Learned estimates of DFT results for materials that may not exist (not first-principles results)

ML-GW (G0W0 from r²SCAN) predicts that Cl$_{6}$Cs$_{2}$KSm (space group #225) (remark: 4f levels left out) has an estimated band gap including spin-orbit coupling of 7.96 eV.

ML-r²SCAN+rVV10 predicts that H$_{2}$La$_{2}$SeTe (space group #26) has an energy spacing of the two uppermost valence bands of 0.084 eV.

ML-r²SCAN+U gives Fe$_{2}$Mn$_{3}$Na$_{7}$O$_{26}$P$_{6}$ (space group #166) (for T = 300 K) a median mean free path (MFP) of heat-conducting phonons of 7.1 nm.

ML-r²SCAN predicts that a neutral vacancy on the O sublattice (V$_{O}$) in CaHf$_{4}$O$_{24}$P$_{6}$ (space group #1) has a M$_{tot}$(with vacancy) − M$_{tot}$(pristine) of -0.001 Bohr magnetons.

ML-r²SCAN predicts that Mg$_{8}$Si$_{2}$Ti (space group #12) has a ρλ of 29.3 ×10⁻¹⁶ Ω m².

ML-HSE06 gives CdBiS3 (space group C2/m) an estimated direct band gap of 1.75 eV.

ML-r²SCAN+rVV10 predicts that CdCsErTe$_{3}$ (space group #68) (for T = 300 K) has a thermal diffusivity due to phonons of 0.94 mm²/s.

ML-r²SCAN+rVV10 shifted to the HSE06 gap gives As$_{2}$MgSnSr (space group #36) a birefringence in the long-wavelength limit of 0.155.

ML-r²SCAN gives CuN$_{2}$Zr (space group #166) a frequency of the most intense IR-active phonon of 317 cm-1.

ML-r²SCAN+rVV10 predicts that K6Ba6Te2Se3O4 (space group C2/c) has a m$_{h}$* (∥ c) of 2.31 mₑ.

ML-r²SCAN gives C$_{7}$Pd$_{2}$Ti$_{8}$Zr$_{4}$ (space group #147) a bandwidth of hyperbolic dispersion of 0.000 eV.

ML-r²SCAN predicts that AlGa$_{2}$Mg$_{2}$ (space group #12) has a solar absorptivity of the opaque material of 31.4 %.